Estimates for ideal, clean interfaces

Crystal  Functional  Remark  Separation work [J m⁻²]
Zr(10-11) grown on BeO(11-20)  ML-r²SCAN+rVV10  this method failed a lab check: work of separation  1.19
LaZn₅(11-21) grown on CaO(100)  ML-r²SCAN+rVV10  this method failed a lab check: work of separation  0.96
P-6m2 WC(10-11) on Pm-3m BaSnO3(100)  ML-r²SCAN+rVV10  this method failed a lab check: work of separation  2.9
TiB₂(10-12) grown on Sn(110)  ML-r²SCAN+rVV10  -  2.33
TiGe₂(111) grown on Ba₂Bi₂O₅(100)  ML-r²SCAN+rVV10  this method failed a lab check: work of separation  1.11
P63/mcm Zr5Ge3(10-10) on Fd-3m ZrW2(100)  ML-r²SCAN+rVV10  -  4.59
Ni₂In₃(0001) grown on GeSe(100)  ML-r²SCAN+rVV10  this method failed a lab check: work of separation  0.84
TiTe₂(0001) grown on TaS₂(0001)  ML-r²SCAN+rVV10  -  0.34